Learned estimates of DFT results for real and hypothetical materials (not calculations)

MgCo4Si6 (I-42m); ML-r2SCAN meta-GGA; predicted band gap 0.00 eV
amorphous Ta30Te31Se39; ML-r²SCAN+rVV10 (remark: a learned potential made the glass); energy of formation ΔEf -0.52 eV/atom
Au (111) deposited on ZrC (001); ML-r²SCAN+rVV10 (remark: this method failed a lab check); separation work 2.03 J/m²
(01-18)-oriented Sr2Ge2SbAsIr4 surface (R-3m, rhombohedral); ML-r2SCAN meta-GGA; E_vac − EF 3.87 eV
(0001)-oriented Bi3AsTe6 surface (R3m, rhombohedral); ML-r2SCAN meta-GGA; γ_surf 0.06 J/m²
Cs2NaAlF6 (R-3m, rhombohedral); ML-HSE06 hybrid DFT; predicted band gap 9.34 eV
C27H27NO4 (P1, triclinic); ML-r2SCAN meta-GGA; bulk elastic modulus 10.5 GPa
BaSnxTi1−xO3 (x = 0.25)/SrxPb1−xHfO3 (x = 0.5) heterojunction on SrTiO3(001); an ML model of a dielectric-dependent hybrid+SOC (remark: this method failed a lab check); conduction band offset ΔEc (positive if lower in BaSn0.25Ti0.75O3) 1.26 eV
Lu3CoGeS7 (P6_3, hexagonal); ML-r2SCAN meta-GGA; electron band mass 1.81 m_0
Sc5Ti3Ag3SnRh4 (P4/mmm); ML-r2SCAN meta-GGA; bulk elastic modulus 119 GPa
Sr2CaIrO6 (Fm-3m), (211) surface; an ML model of the study of adsorption in HSE06+D4 (starting from r²SCAN's structures); adsorption energy of nitrogen from HSE06 with the D4 dispersion correction 1.33 eV
PrTl2 (Cmmm, orthorhombic); ML-r²SCAN, quasi-harmonic to first order; r²SCAN orientation-averaged coefficient of linear thermal expansion at 300 K 18.7 ppm/K
Li2Ti30Hg12N23 (Pmm2); ML-DFT (PBEsol); resistivity ρ at 300 K 37.0 uOhm cm
amorphous 43.4B2O3–45ZnO–11.6Ta2O5 (mol%); ML-r²SCAN+rVV10 (remark: a learned potential made the glass); density 4.32 g/cm3
RuAl (111) [Pm-3m] deposited on PbS (100) [Fm-3m]; ML-r²SCAN+rVV10 with HSE06 band edges (remark: this method failed a lab check); Ec − EF at the interface -0.05 eV
Ba6Al2S3O18 (Immm), (100) surface; ML-r2SCAN meta-GGA; γ_surf 0.62 J/m²
Cs2Gd6Mn3Te12Se (P-1, triclinic); ML-HSE06 hybrid DFT; electron band mass 1.76 m_0
RbAlAgSbS4 (F222, orthorhombic); ML-r²SCAN+rVV10; predicted band gap 1.93 eV
amorphous Zr0.68Si0.32O0.938N0.708; ML-r2SCAN meta-GGA (remark: a learned potential made the glass); total dielectric constant (electronic + ionic) 20.8
C14H14AgN5O3 (C2/c, monoclinic); ML-r²SCAN+rVV10; effective mass of holes 8.4 m_0
Zn4Te3S (Pmn2_1, orthorhombic); ML-HSEsol; high-frequency relative permittivity 6.86
amorphous Ni82Si11La7 oxynitride with 48% N; ML-r²SCAN+rVV10 (remark: a learned potential made the glass); energy of formation ΔEf -0.94 eV/atom
HgNi10P2O16 (R-3m, rhombohedral); ML-r²SCAN+U; enthalpy of formation -1.46 eV/atom
CsOsTaO6 (Imma, orthorhombic); ML-r2SCAN meta-GGA; Drude plasma energy ħΩ_p 1.40 eV